Neural-network predictions for known or invented materials:

With ML-r2SCAN with HSE06's shift, we obtain for Y0.77Bi0.17Ta0.06O1.56 glass (remark: a learned potential made the glass; this method failed a lab check) an estimated Tauc gap of 3.9 eV.
With ML-r2SCAN+rVV10 with HSE06 band edges, we obtain for SrHg(100) on a ZnGa2O4(100) substrate (remark: this method failed a lab check) an electron barrier of 0.3 eV.
Calculations on Bi0.46Te0.38Ta0.16O1.85 glass with ML-r2SCAN+rVV10 (remark: a learned potential made the glass) yield a formation energy of -1.6 eV/atom.
Calculations on Nd2Bi2O7 (P21/c, No. 14) with ML-r2SCAN+U yield a shear modulus of 47 GPa.
With ML-r2SCAN with HSE06 band edges, we obtain for NbCrN on AlN(0001) (remark: this method failed a lab check) an electron barrier of 3.0 eV.
Calculations on AgRhS2 (P21/m, No. 11) with ML-DFT-r2SCAN yield an electron effective mass of 0.4 electron masses.
With ML-DFT-r2SCAN, we obtain for Hf0.86Sc0.14O1.93 glass (remark: a learned potential made the glass) a static dielectric constant of 19.
Calculations on PbRuAs2 (I-42d, No. 122) with ML-r2SCAN+rVV10 yield a formation energy of 0.0 eV per atom.
Calculations on the point defect Sc_Zn in indium gallium zinc oxide (Cmcm, No. 63) with ML-r2SCAN with HSE06 band edges (remark: further charges may be stable) yield a transition level above valence band (+1/0) of 2.7 eV.
Calculations on the In0.375Ga0.625As–In0.1875Ga0.8125As0.25P0.75 heterointerface grown on InP(001) with ML-HSE06 + SOC (remark: this method failed a lab check) yield a hole barrier from the first layer into the second of 0.1 eV.
With ML-r2SCAN+rVV10 with HSE06 band edges, we obtain for a MgB4(101)/CuGaS2(110) junction, fit 2 a valence offset (film less substrate) of 1.4 eV.
With ML-r2SCAN with HSE06's shift, we obtain for Ge9Se28Te63 glass (remark: a learned potential made the glass; this method failed a lab check) an estimated Tauc gap of 0.7 eV.
Calculations on Mg on Ga's site in TlGaO3 (R-3) with ML-DFT-HSE06 (remark: further charges may be stable) yield a transition level above valence band (0/-1) of 0.4 eV.
Calculations on Mg13In9Cu3Pd4Pt3 (P-31m, No. 162) with ML-DFT-r2SCAN yield a plasma frequency of 5.5 eV.
Calculations on CsSe3S3 (P-1) with ML-r2SCAN+rVV10 yield a bulk modulus of 12 GPa.
With ML-r2SCAN+rVV10, we obtain for BPO4(100) deposited on Pb2OClF(010) (remark: this method failed a lab check) a work of separation of 0.3 J/m².
Calculations on the Zn0.625Cd0.375Se–Hg0.1875Cd0.125Mg0.6875Se heterointerface grown on ZnS0.3125Te0.6875(001) with ML-HSE06 + SOC (remark: this method failed a lab check) yield an electron barrier from the first layer into the second of 0.0 eV.
Calculations on the In0.5Ga0.5As–In0.3125Ga0.6875P heterointerface grown on In0.25Al0.75As(001) with ML-HSE06 + SOC (remark: this method failed a lab check) yield a hole barrier from the first layer into the second of 0.4 eV.
Calculations on Co2Sn (Pnma, No. 62) with ML-DFT-r2SCAN yield a shear modulus of 50 GPa.
Calculations on MgBeZnCr2O6 (Pmmm, No. 47) with ML-HSEsol yield a formation energy of -2.4 eV per atom.
Calculations on Zr2WGa (Fm-3m, No. 225) with ML-DFT-r2SCAN yield a formation energy of -0.2 eV per atom.
With ML-DFT-r2SCAN, we obtain for NbAl3 on BP(110) an interface energy of 1.9 J/m².
Calculations on As31Ge15Sb15Se39 glass with an ML model of a learned potential yield a density of 4.7 g/cm³.
With ML-r2SCAN+rVV10, we obtain for ZnSiO3(100) deposited on SrGd2O4(100) (remark: this method failed a lab check) a work of separation of 1.8 J/m².